# Surrogate-model predictions for real and hypothetical materials

According to ML-r²SCAN, a Sc2InS(10-10) slab (space group P63/mmc) has a surface energy of 0.93 J/m2.